{"formula": "Cd2GeSiAs4", "sg": "I-4", "case": "Ge_Cd defect", "xc": "ML-DFT-HSE06", "remark": "further charges may be stable", "(+1/0) level relative to the valence band maximum [eV]": 0.81}
{"formula": "Li3InN2", "sg": "P21/c", "case": "V_N defect", "xc": "ML-DFT-HSE06", "remark": "further charges may be stable", "(+1/0) level relative to the valence band maximum [eV]": 2.28}
{"formula": "Ba3BeSe4", "sg": "I-42m", "case": "Ba_Se defect", "xc": "ML-DFT-HSE06", "remark": "further charges may be stable", "(+1/0) level relative to the valence band maximum [eV]": 2.45}
{"formula": "ordered ZnTe0.5Se0.5", "sg": "P3m1", "case": "vanadium atom occupying a Zn lattice site", "xc": "ML-r2SCAN+rVV10 with HSE06 band edges", "remark": "further charges may be stable", "(+1/0) level relative to the valence band maximum [eV]": 0.65}
{"formula": "BeGa2Re2S4O7", "sg": "Imma", "case": "Ga_Be defect", "xc": "ML-r2SCAN with HSE06 band edges", "remark": "further charges may be stable", "(+1/0) level relative to the valence band maximum [eV]": 1.86}
{"formula": "Mg2C3 (dimagnesium tricarbide)", "sg": "Pnnm", "case": "S_C defect", "xc": "ML-r2SCAN with HSE06 band edges", "remark": "further charges may be stable", "(+1/0) level relative to the valence band maximum [eV]": 1.12}
{"formula": "ordered Ge0.5Si0.5Se2", "sg": "Aea2", "case": "Se_Ge defect", "xc": "ML-r2SCAN+rVV10 with HSE06 band edges", "remark": "further charges may be stable", "(+1/0) level relative to the valence band maximum [eV]": 0.63}
{"formula": "Ti8NbV15O56", "sg": "R3", "case": "W_Nb defect", "xc": "ML-r2SCAN with HSE06 band edges", "remark": "further charges may be stable", "(+1/0) level relative to the valence band maximum [eV]": 3.10}